Rough figures, taken from calculations and perturbed at random

wurtzite AlN, nearest-neighbor pair of an extra, interstitial hydrogen atom and boron substituting for aluminum by approximate HSE06 -> transition level below conduction band (+1/-1) 1.47 eV